Surrogate-model predictions

- Ge, (Co_i + C_i) complex: ML-predicted HSE06 binding energy (positive if they attract) (Fermi level at the conduction band's bottom) 1.08 eV
- CaF2 in Fm-3m, cubic, (Cu_i + Ga_F) complex: ML-HSE06 binding energy (positive if they attract) (Ga_F(+2) + Cu_i(+1) → Ga_F–Cu_i(+3)) 0.05 eV
- GaN, (V_Ga + Mg_Ga) complex: ML-HSE06 binding energy (positive if they attract) (Mg_Ga(-1) + v_Ga(-3) → Mg_Ga–v_Ga(-4)) -1.33 eV
- bixbyite In2O3 in Ia-3, cubic, (W_In + Ti_In) complex: ML-estimated HSE06 (remark: shallow levels aren't counted) transition level below conduction band (+4/+3) 0.23 eV
- ordered Hf0.5Zr0.5O2 in Pc, monoclinic, (La_Hf + As_Zr) complex, chemically ordered alloy: ML-predicted HSE06 (remark: shallow levels aren't counted) transition level above valence band (+1/0) 0.69 eV
- wurtzite AlN in P63mc, Mn on Al's site next to Ti on Al's site: ML-HSE06 binding energy (positive if they attract) (Mn_Al(-1) + Ti_Al(0) → Mn_Al–Ti_Al(-1)) 0.3 eV
- α-quartz SiO2 in P3221, trigonal, (Li_i + As_Si) complex: ML-estimated HSE06 binding energy (positive if they attract) (As_Si(+1) + Li_i(+1) → As_Si–Li_i(+2)) -1.31 eV
- bromellite (BeO), (H_i + Y_Be) complex: ML-HSE06 binding energy (positive if they attract) (between neutral defects) 5.4 eV
- ferroelectric orthorhombic HfO2, (Si_Hf + P_Hf) complex: ML-predicted HSE06 binding energy (positive if they attract) (P_Hf(+1) + Si_Hf(+1) + h⁺ → P_Hf–Si_Hf(+3)) 0.9 eV
- wurtzite ZnO in P63mc, Ca on Zn's site next to Zn on O's site: surrogate HSE06 (remark: shallow levels aren't counted) transition level above valence band (+4/+2) 1.02 eV
- β-Si3N4 in P63/m, hexagonal, (Cr_i + Nb_Si) complex: estimated HSE06 (remark: shallow levels aren't counted) transition level above valence band (-1/-2) 5.2 eV
- zinc-blende ZnS in F-43m, O on S's site next to Re on Zn's site: ML-predicted HSE06 binding energy (positive if they attract) (O_S(0) + Re_Zn(0) → O_S–Re_Zn(0)) 0.36 eV
- zinc-blende BAs, migration of the Y_B–V_B pair, charge state +1: ML-r²SCAN migration barrier 4.17 eV
- GaAs, (N_i + Re_Ga) complex: estimated HSE06 binding energy (positive if they attract) (Fermi level at the valence band's top) 0.48 eV
- 2H-MoS2 in P63/mmc, hexagonal, (P_S + In_Mo) complex: ML-predicted HSE06 binding energy (positive if they attract) (In_Mo(-2) + P_S(-1) → In_Mo–P_S(-3)) -0.9 eV
- Si, (Br_Si + Ag_Si) complex: surrogate HSE06 (remark: shallow levels aren't counted) transition level above valence band (0/-1) 1.1 eV
- rutile SnO2, (Ge_Sn + Be_Sn) complex: surrogate HSE06 (remark: shallow levels aren't counted) transition level above valence band (0/-1) 1.17 eV
- ZnGaInO4 in P2/m, monoclinic, (V_In + Re_In) complex, chemically ordered alloy: ML-estimated HSE06 binding energy (positive if they attract) (between neutral defects) 6.23 eV
- GaSb, (Li_i + N_Sb) complex: ML-HSE06 (remark: shallow levels aren't counted) transition level above valence band (+1/-1) 0.62 eV
- bixbyite Sc2O3, (Ni_i + Mg_Sc) complex: surrogate HSE06 binding energy (positive if they attract) (between neutral defects) 3.51 eV
- sapphire (Al2O3), (Cu_i + Te_O) complex: ML-predicted HSE06 binding energy (positive if they attract) (Te_O(+1) + Cu_i(+2) → Te_O–Cu_i(+3)) 0.02 eV
- hexagonal La2O3 in P-3m1, Ga on La's site next to N on O's site: surrogate HSE06 (remark: shallow levels aren't counted) transition level above valence band (+4/+3) 1.77 eV
- TiO2 in P42/mnm, Ca migration by the vacancy mechanism, rutile, on Ti's site, paired with a vacancy of Ti, charge -6: ML-predicted r²SCAN migration barrier 1.88 eV
- C-type Y2O3, (Mn_i + In_Y) complex: surrogate HSE06 binding energy (positive if they attract) (In_Y(0) + Mn_i(+3) → In_Y–Mn_i(+3)) 0.52 eV
- h-BN, (C_N + Ag_B) complex: ML-predicted HSE06 binding energy (positive if they attract) (Ag_B(-1) + C_N(0) → Ag_B–C_N(-1)) 1.66 eV
- beta-Ga2O3 in C2/m, monoclinic, (P_Ga + Ag_Ga) complex: ML-predicted HSE06 binding energy (positive if they attract) (Fermi level at the host's own trapped hole's level) 0.19 eV
- romarchite (SnO), (Fe_Sn + Cu_Sn) complex: estimated HSE06 binding energy (positive if they attract) (Fermi level at the conduction band's bottom) 0.15 eV
- 4H-SiC in P63mc, In on C's site next to interstitial N: ML-HSE06 (remark: shallow levels aren't counted) transition level above valence band (0/-1) 2.29 eV
- rhombohedral perovskite AlLaO3, (Mn_i + Zr_Al) complex: ML-estimated HSE06 (remark: shallow levels aren't counted) transition level above valence band (+4/+3) 1.6 eV
- sinoite (Si2N2O), (Se_O + N_O) complex: estimated HSE06 binding energy (positive if they attract) (between neutral defects) 0.19 eV
- InP, (Hf_In + As_In) complex: ML-HSE06 (remark: shallow levels aren't counted) transition level above valence band (+3/+2) 0.28 eV
- GaP, (N_i + W_Ga) complex: estimated HSE06 (remark: shallow levels aren't counted) transition level above valence band (+1/0) 0.94 eV